Approximate values from a learned model for known or invented materials (not calculations):

Task: estimate the ML-r²SCAN result for orthorhombic TlNF$_4$ (Immm).
Answer: band center of the strongest IR absorption 1094 cm⁻¹

Q: What does ML-r2SCAN+rVV10 and r2SCAN give for CaPbI4 (C2/m)?
A: The band center of the strongest IR absorption is 123 cm⁻¹.